ML estimates for possibly hypothetical materials.

Calculations on sillenite Bi12GeO20(100) grown on cubic PbTiO3(110) with ML-r2SCAN+rVV10 with HSE06 band edges yield a valence offset (film less substrate) of -0.6 eV. With ML-HSE06 + spin-orbit coupling, we obtain for the AlP0.8125Sb0.1875/AlP0.5625Sb0.4375 heterojunction (substrate: MgS0.9375Se0.0625(110)) (remark: this method failed a lab check) a hole barrier from the first layer into the second of -0.4 eV. With ML-HSE06 on a learned potential's paths, we obtain for migration of the beryllium interstitial in tetragonal As1 Be2 P1 Sr1 in I4mm (ion charge: 3, path: the easiest) a migration barrier of 0.4 eV. With ML-r2SCAN, we obtain for KMnH2BP2O9 in P21/c a shear modulus of 29 GPa. Calculations on melt-quenched amorphous SiHfON (32.8 at.% Si, 7.2 at.% Hf, 19.8 at.% O and 40.2 at.% N) with ML-r2SCAN with HSE06's shift (remark: a learned potential made the glass; this method failed a lab check) yield a predicted Tauc gap of 4.0 eV. Calculations on the (111) surface of SrHfO3 in Pm-3m (from the bulk band edges) with ML-HSE06 yield an ionization potential of 5.5 eV. With ML-r2SCAN+rVV10 with HSE06 band edges, we obtain for trigonal CaMg2Bi2(0001) grown on rhombohedral YOF(0001) a valence offset (film less substrate) of 5.4 eV. With ML-HSE06 + spin-orbit coupling, we obtain for the In0.8125Ga0.1875As/AlAs0.3125Sb0.6875 heterojunction (substrate: GaSb(001)) (remark: this method failed a lab check) a hole barrier from the first layer into the second of 0.0 eV. Calculations on a (0001) slab of rhombohedral Cd1 Na1 O4 V1 in R-3 with ML-r2SCAN+U+rVV10 yield an ionization potential of 6.2 eV. With ML-HSE06 + spin-orbit coupling, we obtain for the In0.25Ga0.75As/In0.5Al0.5P heterojunction (substrate: AlAs(001)) (remark: this method failed a lab check) an electron barrier from the first layer into the second of 0.4 eV. With ML-r2SCAN, we obtain for a (11-3) slab of monoclinic C3 Mo3 O16 Zn4 in P21/c an ionization potential of 6.2 eV. Calculations on a neutral missing magnesium atom in orthorhombic In2 Mg1 Na1 in Cmcm (Mg-rich) with ML-r2SCAN yield a formation energy of 0.7 eV. With ML-HSE06, we obtain for Al on Si's site in Y2SiO5 in P21/c (remark: further charges may be stable) a transition level above valence band (0/-1) of 0.9 eV. Calculations on melt-quenched amorphous Te-Ga-Ge (12 at.% Ga and 11 at.% Ge, balance Te) with ML-r2SCAN+rVV10 (remark: a learned potential made the glass) yield a density of 5.5 g/cm³. Calculations on triclinic Bi1 Mg7 Ni1 O16 Sn3 in P1 with ML-r2SCAN yield a bulk modulus of 147 GPa. With ML-r2SCAN, we obtain for NbIr on an In2AsP(110) substrate an interface energy of 0.8 J/m². Calculations on LaH2 on an AlN(10-10) substrate with ML-r2SCAN with HSE06 band edges (remark: this method failed a lab check) yield an electron barrier of 2.3 eV. Calculations on cubic Au1 In1 La1 Pt1 in F-43m with ML-r2SCAN yield a plasma frequency of 5.7 eV. Calculations on silver vacancy migration in rhombohedral Ag1 S3 Sb1 in R-3 (ion charge: 3, path: the easiest) with ML-HSE06 on a learned potential's paths yield a migration barrier of 0.6 eV. With an ML model of an optimally tuned hybrid with spin-orbit coupling, we obtain for orthorhombic Ga3 N4 Sc1 in Cmc21 a predicted band gap of 3.7 eV. With ML-r2SCAN, we obtain for Li5AgIn4Ga2Te12 in I-4 a shear modulus of 13 GPa. With ML-HSE06, we obtain for oxygen on the nitrogen site in monoclinic Al1 Ga3 N4 in Cm (remark: further charges may be stable) a transition level above valence band (+1/0) of 3.7 eV. Calculations on Hg migration by the vacancy mechanism in HgMoO4 in P2/c (charge: 2, path: the easiest) with ML-HSE06 on a learned potential's paths yield a migration barrier of 1.0 eV. With ML-r2SCAN+U+rVV10, we obtain for tetragonal Cl7 Mn2 Rb2 Tl1 in I4/mmm a mean electron effective mass of 2.5 electron masses. With ML-r2SCAN, we obtain for monoclinic Cr2 Pt9 Sc1 Si12 Y6 in P21/m a plasma frequency of 2.4 eV. With ML-r2SCAN with HSE06 band edges, we obtain for lanthanum on the barium site in beta-BaZrF6 (in the growth that favours it most) (remark: further charges may be stable) a formation energy with Fermi level in mid gap of -2.2 eV. Calculations on the Al0.625Ga0.375As0.875P0.125/AlAs0.75Sb0.25 heterojunction (substrate: In0.25Ga0.75As(001)) with ML-HSE06 + spin-orbit coupling (remark: this method failed a lab check) yield an electron barrier from the first layer into the second of 0.0 eV. With ML-r2SCAN+rVV10, we obtain for bilayer Ag2IF(H2O) (remark: this method failed a lab check) a work of separation of 0.57 J/m². Calculations on calcium dissolved at low concentration in hexagonal C in P63/mmc with ML-r2SCAN+rVV10 yield a heat of solution from its element of 6.8 eV. With ML-r2SCAN, we obtain for amorphous Al47As28Mg25 oxide (remark: a learned potential made the glass) a formation energy of -2.7 eV/atom. With ML-r2SCAN+rVV10, we obtain for orthorhombic Mn1 Ni6 Sb2 Y14 in Cmcm a predicted band gap of 0.0 eV. Calculations on monoclinic Al2 As1 Cd2 Sb1 Te2 in Cc with ML-HSE06 yield a predicted band gap of 1.7 eV.